A fitted model's guesses for possibly hypothetical materials (not first-principles results):

Formula, Space group, System, Method, Result
C26H37ClO6SSi, P1, -, ML-r2SCAN+rVV10, average electron effective mass 13.1 mₑ
triclinic HgAs2S4, P1, "(10-1) surface plane, from the bulk band edges", ML-r2SCAN+rVV10, ionization potential 5.82 eV